Q: What does ML-r²SCAN+rVV10 give for melt-quenched amorphous GaSbTeSe (atomic ratio Ga:Sb:Te:Se = 33:16:9:42) (remark: a learned potential made the glass)?
A: The Young's modulus E is 34.0 GPa.

Task: estimate the ML-r²SCAN+rVV10 result for melt-quenched amorphous Ti–Zr–O–N (25.1 at.% Ti, 12.4 at.% Zr, 37.5 at.% O and 25 at.% N) (remark: a learned potential made the glass).
Answer: Young's modulus E 155 GPa

Q: What does ML-r²SCAN give for a-FeZrB (atomic ratio Fe:Zr:B = 80:6:14) (remark: a learned potential made the glass; the modulus is about 15% above a fully relaxed glass's)?
A: The Young's modulus E is 150 GPa.

Q: What does ML-r²SCAN+rVV10 give for melt-quenched amorphous SrH (atomic ratio Sr:H = 61:39, density 1.643 g/cm³) (remark: a learned potential made the glass)?
A: The Young's modulus E is 21.9 GPa.

Q: What does ML-r²SCAN+rVV10 give for melt-quenched amorphous Al–Si–Zr–O (22.2 at.% Al, 8.5 at.% Si, 6.3 at.% Zr and 63 at.% O) (remark: a learned potential made the glass)?
A: The Young's modulus E is 124 GPa.

Task: estimate the ML-r²SCAN result for a-MoNiB (atomic ratio Mo:Ni:B = 67:12:21) (remark: a learned potential made the glass; the modulus is about 15% above a fully relaxed glass's).
Answer: Young's modulus E 210 GPa

Task: estimate the ML-r²SCAN+rVV10 result for amorphous Hf58Ti23Y13Al6 oxide (remark: a learned potential made the glass).
Answer: Young's modulus E 140 GPa

Q: What does ML-r²SCAN+rVV10 give for amorphous Si80Co20 oxynitride with 22% N (remark: a learned potential made the glass)?
A: The Young's modulus E is 98 GPa.

Task: estimate the ML-r²SCAN+rVV10 result for amorphous Zr54Al30Ba10B6 oxide (remark: a learned potential made the glass).
Answer: Young's modulus E 115 GPa

Task: estimate the ML-r²SCAN+rVV10 result for melt-quenched amorphous Si–Zr–Hf–Sn–O (21.3 at.% Si, 6.3 at.% Zr, 3.3 at.% Hf, 2.3 at.% Sn and 66.7 at.% O) (remark: a learned potential made the glass).
Answer: Young's modulus E 75 GPa

Task: estimate the ML-r²SCAN result for a-CoHfFeB (atomic ratio Co:Hf:Fe:B = 77:6:3:14) (remark: a learned potential made the glass; the modulus is about 15% above a fully relaxed glass's).
Answer: Young's modulus E 165 GPa

Q: What does ML-r²SCAN+rVV10 give for melt-quenched amorphous Si–Y–O–N (28.9 at.% Si, 12.4 at.% Y, 23.5 at.% O and 35.2 at.% N) (remark: a learned potential made the glass)?
A: The Young's modulus E is 149 GPa.

Q: What does ML-r²SCAN+rVV10 give for melt-quenched amorphous Sn–W–Al–O (17.9 at.% Sn, 7.4 at.% W, 6.7 at.% Al and 68 at.% O) (remark: a learned potential made the glass)?
A: The Young's modulus E is 105 GPa.

Task: estimate the ML-r²SCAN+rVV10 result for amorphous In43Sn34La23 oxide (remark: a learned potential made the glass).
Answer: Young's modulus E 103 GPa

Q: What does ML-r²SCAN+rVV10 give for melt-quenched amorphous Al–Nb–P–O (28.7 at.% Al, 5.1 at.% Nb, 2.9 at.% P and 63.2 at.% O) (remark: a learned potential made the glass)?
A: The Young's modulus E is 135 GPa.

Task: estimate the ML-r²SCAN+rVV10 result for melt-quenched amorphous Mg–Nb–Al–O (19.2 at.% Mg, 13.5 at.% Nb, 5.8 at.% Al and 61.5 at.% O) (remark: a learned potential made the glass).
Answer: Young's modulus E 111 GPa

Task: estimate the ML-r²SCAN+rVV10 result for melt-quenched amorphous Hf–La–Nb–O–N (15.1 at.% Hf, 14.4 at.% La, 7.4 at.% Nb, 49.3 at.% O and 13.9 at.% N) (remark: a learned potential made the glass).
Answer: Young's modulus E 107 GPa

Task: estimate the ML-r²SCAN+rVV10 result for amorphous C41B30N29 at 3.289 g/cm³ (remark: a learned potential made the glass).
Answer: Young's modulus E 636 GPa

Task: estimate the ML-r²SCAN+rVV10 result for melt-quenched amorphous Zr–Ta–Nb–Ti–O (19.6 at.% Zr, 7.6 at.% Ta, 2.5 at.% Nb, 1.9 at.% Ti and 68.4 at.% O) (remark: a learned potential made the glass).
Answer: Young's modulus E 122 GPa

Task: estimate the ML-r²SCAN+rVV10 result for melt-quenched amorphous Si–La–Ca–O–N (23.5 at.% Si, 10 at.% La, 10 at.% Ca, 25.4 at.% O and 31.1 at.% N) (remark: a learned potential made the glass).
Answer: Young's modulus E 108 GPa

Task: estimate the ML-r²SCAN+rVV10 result for melt-quenched amorphous Te–Ta–O (28.8 at.% Te, 3.9 at.% Ta and 67.3 at.% O) (remark: a learned potential made the glass).
Answer: Young's modulus E 50.6 GPa

Task: estimate the ML-r²SCAN+rVV10 result for melt-quenched amorphous GaSiAsTe (atomic ratio Ga:Si:As:Te = 18:15:11:56) (remark: a learned potential made the glass).
Answer: Young's modulus E 23.6 GPa

Task: estimate the ML-r²SCAN+rVV10 result for melt-quenched amorphous Ta–Hf–Ti–Zr–O (11.6 at.% Ta, 10.4 at.% Hf, 6 at.% Ti, 3.5 at.% Zr and 68.6 at.% O) (remark: a learned potential made the glass).
Answer: Young's modulus E 117 GPa

Task: estimate the ML-r²SCAN+rVV10 result for melt-quenched amorphous Hf–Si–Zr–O–N (19 at.% Hf, 13.9 at.% Si, 3.7 at.% Zr, 44.4 at.% O and 19 at.% N) (remark: a learned potential made the glass).
Answer: Young's modulus E 138 GPa

Task: estimate the ML-r²SCAN+rVV10 result for amorphous Ge29Ag15Te56 (remark: a learned potential made the glass).
Answer: Young's modulus E 30.4 GPa

Q: What does ML-r²SCAN+rVV10 give for melt-quenched amorphous Ta–Lu–O (21.9 at.% Ta, 9.4 at.% Lu and 68.8 at.% O) (remark: a learned potential made the glass)?
A: The Young's modulus E is 97 GPa.

Q: What does ML-r²SCAN+rVV10 give for melt-quenched amorphous SiC:H (39 at.% Si, 42 at.% C and 19 at.% H, density 2.383 g/cm³) (remark: a learned potential made the glass)?
A: The Young's modulus E is 197 GPa.

Task: estimate the ML-r²SCAN+rVV10 result for melt-quenched amorphous MgFeC (atomic ratio Mg:Fe:C = 31:15:54, density 2.506 g/cm³) (remark: a learned potential made the glass).
Answer: Young's modulus E 168 GPa

Q: What does ML-r²SCAN+rVV10 give for melt-quenched amorphous W–Ta–Si–O (16.7 at.% W, 7.2 at.% Ta, 2.7 at.% Si and 73.4 at.% O) (remark: a learned potential made the glass)?
A: The Young's modulus E is 46.5 GPa.

Q: What does ML-r²SCAN+rVV10 give for melt-quenched amorphous CoN (atomic ratio Co:N = 65:35, density 2.362 g/cm³) (remark: a learned potential made the glass)?
A: The Young's modulus E is 176 GPa.

Task: estimate the ML-r²SCAN+rVV10 result for amorphous Si70Co15Zn15 oxide (remark: a learned potential made the glass).
Answer: Young's modulus E 63 GPa

Q: What does ML-r²SCAN+rVV10 give for melt-quenched amorphous P–B–Bi–O–N (18.2 at.% P, 12 at.% B, 8.5 at.% Bi, 30.6 at.% O and 30.6 at.% N) (remark: a learned potential made the glass)?
A: The Young's modulus E is 82 GPa.